Calculated results with some random noise added

Crystal, Symmetry, System, Method, Remark, Result
monoclinic HfO2, -, vacancy–Zr complex (V_Hf–Zr_Hf), approximate HSE06, the host may rearrange around Zr_Hf–v_Hf(-1); Zr_Hf–v_Hf(-4) may not be converged, transition level above valence band (-1/-4) 1.8 eV
corundum Al2O3, -, "migration of the C interstitial, 4+ charge state", approximate r2SCAN, "r2SCAN's barrier changed by +0.65 eV from the smaller supercell to the larger, so it may not be converged in the cell's size", migration barrier (in all three dimensions) 4.32 eV
ZnSe, F-43m, "Mg migration by the interstitial mechanism, zinc-blende, charge +2", approximate r2SCAN, -, migration barrier (in all three dimensions) 0.86 eV
beta-Ga2O3, C2/m, S on O's site next to Ti on Ga's site, approximate HSE06, S_O–Ti_Ga(+5) may not be converged; S_O(+4) may not be converged; the host may rearrange around S_O(+4), binding energy (positive if they attract) (S_O(+4) + Ti_Ga(+1) → S_O–Ti_Ga(+5)) -1.06 eV
tetragonal SnO, -, "migration of the F interstitial, 1- charge state", approximate HSE06, -, migration barrier (within the (0 0 1) plane) 0.58 eV
wurtzite GaN, -, vacancy–Sn complex (V_Ga–Sn_Ga), approximate HSE06, -, binding energy (positive if they attract) (Sn_Ga(+1) + v_Ga(-3) → Sn_Ga–v_Ga(-2)) 1.59 eV
bixbyite In2O3, -, "vacancy-assisted diffusion of substitutional Mg on In sites, 4- charge state", approximate r2SCAN, "The guest and the vacancy have formal charges of one sign, so they may repel, and be kept together only by the definition", migration barrier (in all three dimensions) 1.78 eV
diamond cubic Si, -, Te–Au complex (Te_Si–Au_Si), approximate HSE06, -, transition level below conduction band (0/-1) -0.06 eV